# ML estimates for known or invented materials

We ran ML-r2SCAN on hexagonal Zn₂Rh₂ZrSc in No. 187 and found that its lightness (L*) is 77.5. When orthorhombic BiY₂Ge in No. 38 is calculated with ML-r2SCAN, the lightness (L*) is 72.5. When tetragonal AuAgTiZr in No. 99 is calculated with ML-r2SCAN, the lightness (L*) is 81.1. We ran ML-r2SCAN on Hf3TiC2S2 in P3m1 and found that its lightness (L*) is 73.1. We ran ML-r2SCAN on orthorhombic SnIrGe₂ in No. 63 and found that its lightness (L*) is 77.7. When tetragonal Pd₆ScMg in No. 123 is calculated with ML-r2SCAN, the lightness (L*) is 79.8. When rhombohedral AgCoFeBa in No. 160 is calculated with ML-r2SCAN, the lightness (L*) is 76.0. When monoclinic TaSc₂C₃ in No. 12 is calculated with ML-r2SCAN, the lightness (L*) is 71.1. When triclinic SiBi₂SbAs₂Ru₂ in No. 1 is calculated with ML-r2SCAN, the lightness (L*) is 75.4. We ran ML-r2SCAN on tetragonal Ag₄Mn₂TeSe₆S in No. 129 and found that its lightness (L*) is 65.4. We ran ML-r2SCAN on tetragonal Ir₉Ti₂Ge in No. 123 and found that its lightness (L*) is 82.0. When trigonal Au₃Rh₄Cu₂Ba₆ in No. 162 is calculated with ML-r2SCAN, the lightness (L*) is 73.6. When hexagonal Bi₂ZnNi₃Hf₃ in No. 189 is calculated with ML-r2SCAN, the lightness (L*) is 76.1. When MgSc2Hf3N6 in C2/m is calculated with ML-r2SCAN, the lightness (L*) is 43.5. When hexagonal SnAl₅Sr₃Cs₂ in No. 187 is calculated with ML-r2SCAN, the lightness (L*) is 75.3. When trigonal Ti₆Cr₂As₂HC₄ in No. 164 is calculated with ML-r2SCAN, the lightness (L*) is 75.7. When monoclinic Ag₄Nb₃TiHf₂ in No. 10 is calculated with ML-r2SCAN, the lightness (L*) is 81.1. We ran ML-r2SCAN on rhombohedral TiZr₂Ca₃Li₆Ge₆ in No. 160 and found that its lightness (L*) is 74.0. When rhombohedral Al₆Fe₃B₈Ru₅ in No. 160 is calculated with ML-r2SCAN, the lightness (L*) is 73.9. When Li5Al7 in Pmm2 is calculated with ML-r2SCAN, the lightness (L*) is 86.7. We ran ML-r2SCAN on Sc3Zn2Al in P-3m1 and found that its lightness (L*) is 78.0. When monoclinic Ru₃Nb₂₄Ti₆Ta₈C₃₃ in No. 12 is calculated with ML-r2SCAN, the lightness (L*) is 76.9. When orthorhombic Ga₄Au₃Ca in No. 20 is calculated with ML-r2SCAN, the lightness (L*) is 84.4. When tetragonal CaPtGeTa₂ in No. 107 is calculated with ML-r2SCAN, the lightness (L*) is 74.3. We ran ML-r2SCAN on cubic ZnMg₂Ca₁₁Sr in No. 225 and found that its lightness (L*) is 88.5. We ran ML-r2SCAN on tetragonal IrY₂Ge₉ in No. 123 and found that its lightness (L*) is 83.0. We ran ML-r2SCAN on Sc6Si2Te3S in C2/m and found that its lightness (L*) is 68.4. We ran ML-r2SCAN on CaMgCu2Si2 in P-3m1 and found that its lightness (L*) is 68.1. When tetragonal GaZn₃Rh in No. 92 is calculated with ML-r2SCAN, the lightness (L*) is 77.6. We ran ML-r2SCAN on AuMn5 in Pmmn and found that its lightness (L*) is 74.1. When trigonal Sr₃Zn₄Cd₃As₄Au₄ in No. 150 is calculated with ML-r2SCAN, the lightness (L*) is 71.6. When LaIrAl3 in I4mm is calculated with ML-r2SCAN, the lightness (L*) is 78.9.